Estimated by a model fitted to DFT

Fm-3m Al(111) on Fm-3m CsF(110) | ML-predicted r2SCAN+rVV10 (remark: this method failed a lab check: work of separation) | work of separation 0.64 J/m²
Pm-3m CoAl(110) on P6/mmm ThNi2(10-11) | ML-predicted r2SCAN+rVV10 | work of separation 3.24 J/m²
SnO$_{2}$(101) covered by VB(010) | ML-predicted r2SCAN+rVV10 (remark: this method failed a lab check: work of separation) | work of separation 3.75 J/m²
CuBSe$_{2}$(101) covered by MnTiO$_{3}$(10-14) | ML-predicted r2SCAN+rVV10 | work of separation 0.72 J/m²